# Neural-network predictions for possibly hypothetical materials

[ML-r2SCAN] tetragonal In₂CTe (space group I4̄2d): directionally averaged lattice thermal conductivity κ_l at 300 K for a monoisotopic composition (Peierls–Boltzmann equation, r2SCAN) = 8.5 W/mK
[ML-r2SCAN] MgSb2O6 (space group R3), temperature: 300: directionally averaged lattice thermal conductivity κ_l at 300 K for a monoisotopic composition (Peierls–Boltzmann equation, r2SCAN) = 22.9 W/mK
[ML-r2SCAN] hexagonal Y₃SbO₆ (space group P6̄c2), at 300 K: lattice contribution to thermal conductivity in the isotopically pure limit = 3.4 W/mK
[ML-r2SCAN] rhombohedral Ca₂LaVO₆ (space group R3), at 300 K: lattice contribution to thermal conductivity in the isotopically pure limit = 2.43 W/mK